A fitted model's guesses for real and hypothetical materials:

[ML-RPBE] Sc4HfN5 (Immm, #71), (101) facet: E_ads(H) from RPBE = -0.12 eV
[ML-r2SCAN+U and HSE06] PbMnO(SrO3) (Pnma, #62): low-frequency dielectric constant = 15.5